| compound | symmetry | system | functional | remark | result |
|---|---|---|---|---|---|
| orthorhombic AsBePSn | I212121 | Be vacancy (V_{Be}), defect formation energy minimized over growth conditions | ML-r²SCAN with HSE06 band edges | further charges may be stable | formation energy with the Fermi level at midgap 1.89 eV |
| Fd-3m Si(111) on P-3m1 BaMg2As2(0001) | - | - | ML-r²SCAN+rVV10 with HSE06 band edges | - | barrier height for holes going from Si to BaMg2As2 0.48 eV |
| ScB2 | P6/mmm | - | ML-DFT-r2SCAN | - | free-carrier plasma frequency 5.74 eV |
| monoclinic H6N2Se4Zn | P21 | - | ML-DFT-HSE06 | - | estimated E_gap 2.00 eV |
| orthorhombic B3Nb5 | Amm2 | - | ML-r²SCAN+rVV10 | without LO-TO splitting | ω_max(Γ) 628 cm^-1 |
| trigonal Co4NiPdSi2 | P3 | - | ML-DFT-r2SCAN | - | incompressibility 209 GPa |
| cubic ordered Mg0.75Hg0.25S | P-43m | La substituting for Hg (La_{Hg}) | ML-r²SCAN with HSE06 band edges | further charges may be stable | transition level ε(0/+) measured from the VBM 2.90 eV |
| junction between InGaAs (In content 87.5%) and In0.375Al0.625As0.5Sb0.5, (001) orientation, at the in-plane lattice constant of In0.625Al0.375As | - | - | ML-HSE06 + SOC | this method failed a lab check | barrier height for electrons going from In0.875Ga0.125As to In0.375Al0.625As0.5Sb0.5 1.10 eV |